Machine-learning estimates, not calculations

BaCu2O2(001) [I4_1/amd] covered by SiSe2(110) [Ibam] / ML-estimated r²SCAN+rVV10 / interface separation energy 0.69 J m-2
NaInS2(10-14) [R-3m] covered by ZnAs(010) [Pbca] / ML-estimated r²SCAN+rVV10 / interface separation energy 0.61 J m-2
Ba5Ta4O15(0001) [P-3m1] covered by Ba5Nb4O15(0001) [P-3m1] / ML-estimated r²SCAN+rVV10 / interface separation energy 1.68 J m-2
P4/nmm InBi(001) on F-43m BAs(110) / ML-estimated r²SCAN+rVV10 (remark: this method failed a lab check: work of separation) / interface separation energy 0.79 J m-2
R-3m CuAlO2(01-12) on Pm-3m UO3(110) / ML-estimated r²SCAN+rVV10 / interface separation energy 1.16 J m-2
IrGe(001) [Pnma] covered by RuO2(110) [P4_2/mnm] / ML-estimated r²SCAN+rVV10 / interface separation energy 1.7 J m-2
W(110) on top of YOF(0001) / ML-estimated r²SCAN+rVV10 (remark: this method failed a lab check: a work of adhesion's change between two substrates) / work of interfacial separation per unit area 0.64 J m-2
C2/m TaSb2(10-1) on R3m NiS(11-20) / ML-estimated r²SCAN+rVV10 / interface separation energy 0.85 J m-2
Fm-3m YP(100) on Pm-3m ZrRu(100) / ML-estimated r²SCAN+rVV10 / interface separation energy 2.92 J m-2
TaNi2(001) [I4/mmm] covered by Mo3B2(100) [P4/mbm] / ML-estimated r²SCAN+rVV10 / interface separation energy 5.38 J m-2
CuInSe2(110) [I-42d] covered by Bi2S3(100) [Pnma] / ML-estimated r²SCAN+rVV10 / interface separation energy 0.39 J m-2
GdInO3(10-10) [P6_3cm] covered by ScPt3(100) [Pm-3m] / ML-estimated r²SCAN+rVV10 (remark: this method failed a lab check: work of separation) / interface separation energy 2.27 J m-2
WSi2(001) [I4/mmm] covered by NbB(001) [Cmcm] / ML-estimated r²SCAN+rVV10 / interface separation energy 4.29 J m-2
Fm-3m Pd(111) on Fm-3m ThO2(111) / ML-estimated r²SCAN+rVV10 (remark: this method failed a lab check: work of separation) / interface separation energy 1.34 J m-2
CaF2(111) [Fm-3m] covered by Pd3Te2(021) [Cmcm] / ML-estimated r²SCAN+rVV10 (remark: this method failed a lab check: work of separation) / interface separation energy 0.39 J m-2
TlAsS2(001) [P2_1/c] covered by ZnGa2Te4(100) [I-4] / ML-estimated r²SCAN+rVV10 / interface separation energy 0.28 J m-2
R-3m PtCoO2(0001) on Fd-3m CoCr2O4(111) / ML-estimated r²SCAN+rVV10 (remark: this method failed a lab check: work of separation) / interface separation energy 2.28 J m-2
I4/m Nb5Te4(110) on Pmc21 AlGaN2(100) [wurtzite (11-20)] / ML-estimated r²SCAN+rVV10 (remark: this method failed a lab check: work of separation) / interface separation energy 0.89 J m-2
Pm-3m NiAl(110) on Fm-3m NaCl(110) / ML-estimated r²SCAN+rVV10 (remark: this method failed a lab check: work of separation) / interface separation energy 0.38 J m-2
P63/mmc Ti2GaC(10-10) on P-3m1 CaO2H2(0001) / ML-estimated r²SCAN+rVV10 (remark: this method failed a lab check: work of separation) / interface separation energy 0.83 J m-2
Pnma LaBO3(101) on P4/nmm Ba2OTe(001) / ML-estimated r²SCAN+rVV10 / interface separation energy 0.9 J m-2
Pm-3m FeCo(110) on I4/mmm Sr3Ti2O7(001) / ML-estimated r²SCAN+rVV10 (remark: this method failed a lab check: work of separation) / interface separation energy 0.86 J m-2
RbDyO2(10-14) [R-3m] covered by Zr2Se(100) [Pnnm] / ML-estimated r²SCAN+rVV10 (remark: this method failed a lab check: work of separation) / interface separation energy 0.87 J m-2
LaYO3(100) [Pnma] covered by Cu2GeTe3(010) [Imm2] / ML-estimated r²SCAN+rVV10 (remark: this method failed a lab check: work of separation) / interface separation energy 0.95 J m-2